Machine-learning estimates, not calculations

Crystal & System & Functional & E_B (neutral) [eV] \\
\hline
baddeleyite-type HfO2 & substitutional As on the O site in the first coordination shell of Mg on the Hf sublattice & ML-HSE06 & 4.05 \\